CO$_{2}$ (space group #71), neutral V$_{\mathrm{O}}$, O-rich regime
functional: ML-DFT (r2SCAN)
ΔE$_{f}$: 3.80 eV

NbNaN$_{2}$ (space group #122), neutral V$_{\mathrm{N}}$, N-rich regime
functional: ML-DFT (r2SCAN)
ΔE$_{f}$: 3.61 eV